Approximate values: calculated results with some random noise added.

Modelling Cl on O's site next to Sr on Zr's site in monoclinic ZrO2 (P21/c) (remark: Cl_O–Sr_Zr(+1) has rearranged away from the named sites; the host may rearrange around Cl_O–Sr_Zr(+1)) with approximate HSE06, one finds that the metastable double donor level (+/2+) below Ec is 4.57 eV.
Method: approximate HSE06; property: metastable double donor level (+/2+) below Ec; structure: Cl on O's site next to Si on Al's site in alpha-Al2O3 (R-3c); value: about 1.50 eV.
Method: approximate HSE06; property: metastable triple donor level (2+/3+) below Ec; structure: the lanthanum-sulfur pair (La_Hf–S_O) in monoclinic HfO2 (remark: the host may rearrange around La_Hf–S_O(+3); a level of La_Hf–S_O may be missing); value: 3.5 eV.
The metastable donor level (0/+) below Ec obtained with approximate HSE06 for the nitrogen-sodium pair (N_O–Na_Mg) in cubic MgO (Fm-3m) is about 5.79 eV.
